{"formula": "MgO(001) (rock salt structure)/Cu(111) interface", "xc": "ML-r2SCAN+rVV10 with HSE06 band edges", "Schottky barrier height for electrons [eV]": 3.7}